Estimates, from a fitted model

Columns: ML-estimated band gap [eV]; ML-estimated melting point [kelvin]
Pr₂BaK₂S₆: 2.78 1468
Cu0.57Ag0.43InCl2: 2.16 596
SnAg₈Ga₆Ca₃S₁₈: 2.37 1196
Li2Te0.94Br0.06: 3.27 1342
NaAg5(PS4)2: 2.51 944
GaZnO₂: 3.37 1742
TbV₂Se₀.₁Bi₀.₉O₈: 2.62 1516
Y₃NaF₁₀: 10.03 1302
FeYbTe₂O₉: 2.91 1465
MoNaK₂Cl₆: 2.97 809
Rb₀.₁₅Cs₀.₈₅GdZnS₃: 3.66 1547
Sb4PdSe4O12: 2.32 967
Mn₂RbSbS₆: 1.63 1000
SrAg₂GeMoSe₆: 1.37 1085
K15Tb3Mn2Sn7: 0.50 951
Si₀.₉₆Ge₀.₀₄O₂: 8.28 1442
Zn₃La₂B₂S₂O₁₅: 5.76 1368
Ga₂Se₀.₂₈Te₂.₇₂: 1.15 1077
IrO₅V₀.₉₅Fe₀.₀₅: 0.88 1121
Ba3Sb2: 0.81 1617
Na₆PS₅I (F4̄3m): 3.16 1030
Ba₂Cd₀.₀₆Mg₀.₁₄B₂S₅.₂: 3.41 1208
Ga₀.₉₁B₀.₀₉N (F4̄3m): 3.41 2023
Fe₃BS₃O₃: 1.35 1175
CrO0.3Cl2.7: 1.97 800
Ca₂.₉₃Dy₁.₀₇Bi₃: 0.25 1604
ErAlO3 (Pnma): 7.83 2196
Ti₃Sm₄Yb₂S₄O₁₁: 1.97 2010
Fe₂Be₃Si₆O₁₈: 3.73 1652
ZnCsSbSe₃: 1.86 923
Cs₀.₈K₀.₂F: 9.62 951
PbCoAl₂S₅: 1.87 1339